Estimates, from a fitted model

Columns: ML-estimated unit-cell parameter a [Å]; ML-estimated volume per atom [Å³/atom]; ML-estimated formation energy [eV/atom]; ML-estimated Debye temperature Θ_D [K]; ML-estimated thermal conductivity [W/(m K)]
Os₂KP₂ (I4/mmm) = 3.978, 19.64, -0.45, 247, 14.3
Nb₃Au₀.₁₅Rh₀.₈₅ (Pm3̄n) = 5.285, 16.93, -0.25, 362, 13.1
Sr₀.₉₉₅₅Pr₀.₀₀₃Ti₀.₆₉Zr₀.₃₁O₃ (I4/mcm) = 5.040, 12.48, -3.52, 508, 4.34
EuNaRb₂Cl₆ (Fm3̄m) = 10.93, 30.2, -2.35, 184, 1.16
In₀.₉₅Pb₀.₀₅ (I4/mmm) = 6.83, 26.5, -0.03, 117, 33.8
MgRbAs (P6₃/mmc) = 4.558, 29.0, -0.78, 254, 3.06
SnRbSb (P6₃mc) = 4.529, 38.1, -0.39, 171, 1.24
Li₂₀Cs₃Te₁₃ (Fm3̄) = 7.78, 26.8, -1.18, 220, 1.68
TiAgO₂ (Fm3̄m) = 3.684, 12.34, -2.23, 369, 4.12
Al₂K₃F₉ (P6₃/mmc) = 5.468, 13.78, -3.62, 367, 2.90
KSb₃F₁₀ (P6₃) = 8.79, 16.85, -2.52, 210, 0.84
Mg₄H₆C₉S₄N₁₂ (R3m) = 7.66, 13.52, -0.25, 334, 3.65
NdNbS4 (I41/a) = 7.00, 22.7, -1.56, 276, 1.68
Ga₃Ba₃Sb₅ (R3̄c) = 11.77, 32.9, -0.76, 199, 1.46
Cu₂SrN₂ (I4/mmm) = 3.709, 13.72, -0.22, 354, 10.8
Ba₄KGe₃S₁₀Br (P6₃) = 10.59, 27.9, -1.57, 216, 0.69
CuIn0.4Zn0.6Se2 (I-42d) = 5.730, 22.6, -0.55, 242, 3.62
LaGaAu₂ (P6₃/mmc) = 5.294, 21.5, -0.73, 171, 13.6
La₅Tb₃O₁₂ (Ia3̄d) = 10.85, 16.95, -3.79, 367, 3.78
Zn₀.₉₆Ba₀.₀₄S (P6₃mc) = 4.200, 20.3, -1.09, 333, 6.7
Pt₀.₆Fe₀.₄ (Fm3̄m) = 4.519, 14.22, -0.23, 290, 44.4
GaO (Fm3̄m) = 4.653, 13.25, -1.92, 384, 15.9
CoRbS (I4̄m2) = 4.360, 25.5, -0.76, 207, 2.06
Hf₉CMo₄ (P6₃/mmc) = 7.41, 19.09, -0.28, 227, 8.9